Approximate values from a learned model for possibly hypothetical materials (not calculations)

Crystal, Method, Remark, Result
Pna21 ZnSiN2(100) on Fm-3m AgBr(100), ML-r2SCAN+rVV10 with HSE06 band edges, -, valence band step from AgBr to ZnSiN2 -0.74 eV
R-3 CaMgC2O6(10-14) on R-3c Cr2O3(01-12), ML-r2SCAN+rVV10 with HSE06 band edges, -, valence band step from Cr2O3 to CaMgC2O6 -1.54 eV
tetragonal Bi2O2Te(112)/rhombohedral Ca2PI(0001) stack, ML-r2SCAN+rVV10 with HSE06 band edges, -, valence band step from Ca2PI to Bi2O2Te 0.97 eV
orthorhombic Ca3GeO(110)/hexagonal CuScO2(10-10) stack, ML-r2SCAN+rVV10 with HSE06 band edges, -, valence band step from CuScO2 to Ca3GeO 2.86 eV
"monoclinic TaON(111)/tetragonal TmOI(001) stack, fit 2", ML-r2SCAN+rVV10 with HSE06 band edges, 4f levels left out, valence band step from TmOI to TaON -0.58 eV
B2 TlCl(110)/rhombohedral BaTiO3(11-20) stack, ML-r2SCAN+rVV10 with HSE06 band edges, -, valence band step from BaTiO3 to TlCl 0.80 eV
B1 HoN(100)/cubic GaAs(110) stack, ML-r2SCAN+rVV10 with HSE06 band edges, 4f levels left out, valence band step from GaAs to HoN -0.19 eV
"rhombohedral LaAlO3(10-14)/hexagonal InN(11-20) stack, fit 3", ML-r2SCAN+rVV10 with HSE06 band edges, -, valence band step from InN to LaAlO3 -1.80 eV
tetragonal WO3(001)/zircon-type ZrSiO4(110) stack, ML-r2SCAN+rVV10 with HSE06 band edges, -, valence band step from ZrSiO4 to WO3 -0.29 eV
rhombohedral BaTiO3(11-20)/tetragonal MnF2(110) stack, ML-r2SCAN+rVV10 with HSE06 band edges, -, valence band step from MnF2 to BaTiO3 -0.50 eV
rhombohedral RbErS2(10-14)/tetragonal CuInS2(101) stack, ML-r2SCAN+rVV10 with HSE06 band edges, 4f levels left out, valence band step from CuInS2 to RbErS2 -0.51 eV
F-43m VFeSb(110) on C2/m In2O3(100), ML-r2SCAN+rVV10 with HSE06 band edges, -, valence band step from In2O3 to VFeSb 2.61 eV
"trigonal MgCl2(0001)/cubic BaSnO3(100) stack, fit 3", ML-r2SCAN+rVV10 with HSE06 band edges, -, valence band step from BaSnO3 to MgCl2 -2.50 eV
cubic KCl(100)/monoclinic Nb2O5(001) stack, ML-r2SCAN+rVV10 with HSE06 band edges, -, valence band step from Nb2O5 to KCl 0.75 eV
cubic SrTiO3(100)/trigonal BaMg2Bi2(10-11) stack, ML-r2SCAN+rVV10 with HSE06 band edges, -, valence band step from BaMg2Bi2 to SrTiO3 -3.75 eV
orthorhombic Ca3VN3(010)/rhombohedral Bi2Te3(0001) stack, ML-r2SCAN+rVV10 with HSE06 band edges, -, valence band step from Bi2Te3 to Ca3VN3 0.52 eV
"tetragonal Ca4Sb2O(001)/kesterite-type Cu2ZnSnS4(100) stack, fit 2", ML-r2SCAN+rVV10 with HSE06 band edges, -, valence band step from Cu2ZnSnS4 to Ca4Sb2O 0.95 eV
rhombohedral KErS2(10-14)/cubic BaSnO3(110) stack, ML-r2SCAN+rVV10 with HSE06 band edges, 4f levels left out, valence band step from BaSnO3 to KErS2 2.37 eV
orthorhombic MgTe2O5(010)/hexagonal ZnO(11-20) stack, ML-r2SCAN+rVV10 with HSE06 band edges, -, valence band step from ZnO to MgTe2O5 0.91 eV
ε-GaSe(0001)/ErOF(001) (P4/nmm) stack, ML-r2SCAN+rVV10 with HSE06 band edges, 4f levels left out, valence band step from ErOF to GaSe 2.60 eV
cubic Y2Ti2O7(110)/tetragonal CuInS2(101) stack, ML-r2SCAN+rVV10 with HSE06 band edges, -, valence band step from CuInS2 to Y2Ti2O7 -2.51 eV
"P-3m1 MgCl2(0001) on Pca21 HfO2(110), fit 2", ML-r2SCAN+rVV10 with HSE06 band edges, -, valence band step from HfO2 to MgCl2 -2.22 eV
tetragonal Ba2SnO4(001)/cubic BaTe(100) stack, ML-r2SCAN+rVV10 with HSE06 band edges, -, valence band step from BaTe to Ba2SnO4 -1.67 eV
hexagonal BaAgP(10-10)/half-Heusler LiAlSi(110) stack, ML-r2SCAN+rVV10 with HSE06 band edges, -, valence band step from LiAlSi to BaAgP 0.04 eV
tetragonal Bi2O2Se(112)/tetragonal CuGaTe2(110) stack, ML-r2SCAN+rVV10 with HSE06 band edges, -, valence band step from CuGaTe2 to Bi2O2Se -1.23 eV
"tetragonal K2HgO2(110)/6H SiC(0001)B stack, fit 2", ML-r2SCAN+rVV10 with HSE06 band edges, -, valence band step from SiC to K2HgO2 -1.45 eV
"rhombohedral RbLaS2(10-14)/cubic PbSe(100) stack, fit 2", ML-r2SCAN+rVV10 with HSE06 band edges, -, valence band step from PbSe to RbLaS2 -1.64 eV
cubic CdTe(110)/kesterite-type Cu2ZnSnS4(100) stack, ML-r2SCAN+rVV10 with HSE06 band edges, -, valence band step from Cu2ZnSnS4 to CdTe 0.10 eV
trigonal HfS2(0001)/tetragonal Cu2HgSiTe4(001) stack, ML-r2SCAN+rVV10 with HSE06 band edges, -, valence band step from Cu2HgSiTe4 to HfS2 -1.39 eV
orthorhombic CaSnO3(001)/trigonal Pr2O2Se(01-11) stack, ML-r2SCAN+rVV10 with HSE06 band edges, 4f levels left out, valence band step from Pr2O2Se to CaSnO3 -2.41 eV
Pbca ZnAs(010) on P63mc InN(10-10), ML-r2SCAN+rVV10 with HSE06 band edges, -, valence band step from InN to ZnAs 1.17 eV
"Cmcm MgTi2O5(001) on R-3m RbHoSe2(0001), fit 2", ML-r2SCAN+rVV10 with HSE06 band edges, 4f levels left out, valence band step from RbHoSe2 to MgTi2O5 -3.75 eV